The (010) surface of NbAsF10 in P-1 (from the bulk band edges) was studied in ML-HSE06, where its valence band maximum below the vacuum level equals 11.76 eV.

Within ML-r2SCAN+rVV10 with HSE06 band edges, I4/mmm CsAuCl3(001) on Fm-3m MgO(100) is found to have a VBO (film − the substrate) of 0.69 eV.

Within ML-r2SCAN, Ir alloyed with La (T = 900 K) is found to have a ΔG_seg (bulk → GB) of -2.18 eV.

Within ML-r2SCAN+rVV10 with HSE06 band edges, interstitial H in AgCd2InSe4 in I-42m (remark: further charges may be stable) is found to have a donor level (+1/0) above E_v of 1.18 eV.

FrCeSn3Te3Au in Cc was studied in ML-r2SCAN, where its r2SCAN high-frequency relative permittivity equals 13.6.

Within ML-r2SCAN, TaMn2Pt3 in Pmma is found to have an ω_p of 2.76 eV.

The (001) surface plane of VNi23In8 in Amm2 was studied in ML-BEEF-vdW, on RPBE's structures, where its adsorption energy ΔE_O calculated with the BEEF-vdW functional equals 0.34 eV.

Within an ML model of the bands' velocities (r2SCAN, with PBEsol's spin-orbit correction), Si3NiRu4 in I4/mmm is found to have a ħω_p (r²SCAN) of 4.17 eV.

Within ML-r2SCAN, Pd4Rh in Ccce is found to have an ω_p of 5.87 eV.

Sn4Bi4S5O5 in P1 was studied in ML-r2SCAN+rVV10, where its electron effective mass equals 0.45 m_e.

Within ML-r2SCAN+rVV10 with HSE06 band edges, RuSb2(010) on a NiSi3P4(100) substrate is found to have a VBO (film − the substrate) of -0.40 eV.

Within ML-r2SCAN+rVV10, the (20-1) surface plane of Ba6PSe2Br3 in C2/m is found to have a work function Φ of 2.23 eV.

Ba3MoN3 in P6_3/m was studied in ML-r2SCAN+rVV10, where its modulus of rigidity equals 22.5 GPa.

The (11-20) surface plane of Tl3TeO3F3 in R3m was studied in ML-r2SCAN, where its valence band maximum below the vacuum level equals 6.12 eV.

amorphous Si0.59Al0.41O0.49N0.87 was studied in ML-r2SCAN+rVV10 (remark: a learned potential made the glass), where its formation energy per atom (E_form) equals -1.80 eV/atom.

Within ML-r2SCAN, the (010) surface plane of HfAs2O7 in P-1 is found to have a valence band maximum below the vacuum level of 8.48 eV.